## monoclinic SrBePO5H (P21/c)
ML-r²SCAN results
ΔEf: -2.72 eV atom⁻¹

## delta-Ho2Si2O7 (Pnma)
ML-r²SCAN results
conduction-band effective mass: 0.49 m₀

## tetragonal Ti2HgCaO6 (P42/nmc)
ML-r²SCAN results
G: 95 GPa

## MnSi6C5N2 (Pnnm)
ML-r²SCAN results
G: 156 GPa

## orthorhombic OsSr2O4 (Pbam)
ML-r²SCAN results
hole effective mass: 3.7 m₀

## orthorhombic Sn2SrO3 (Pnma), at 300 K
ML-r²SCAN results
lattice thermal conductivity κ_pure of isotopically pure material: 3.8 W/(m·K)

## ZrO2 with a TlNb metal gate
ML-r²SCAN results
remark: a learned potential made the glass
unrelaxed work of adhesion: 0.52 J/m2

## c-BN(001) with a Mo3S4 overlayer
ML-r2SCAN with HSE06 band edges results
remark: this method failed a lab check
Schottky barrier height for electrons: 3.54 eV

## trigonal HfTi7H4C4 (P3m1)
ML-PBEsol results
electron-phonon resistivity at 300 K: 26.1 μΩ·cm

## monoclinic NbBaCsS4 (P21/m)
ML-r2SCAN+rVV10 results
conduction-band effective mass: 1.60 m₀

## AgTaO3/CaSn0.75Zr0.25O3, (001) orientation, at the in-plane lattice constant of LaScO3
an ML model of a dielectric-dependent hybrid with spin–orbit coupling results
remark: this method failed a lab check
electron barrier from AgTaO3 into CaZr0.25Sn0.75O3: 0.99 eV

## AlSb0.5625As0.4375/In0.4375Al0.5625As0.5P0.5, (001) orientation, at the in-plane lattice constant of InP
ML-HSE06 with spin–orbit coupling results
remark: this method failed a lab check
hole barrier from AlAs0.4375Sb0.5625 into In0.4375Al0.5625As0.5P0.5: 0.48 eV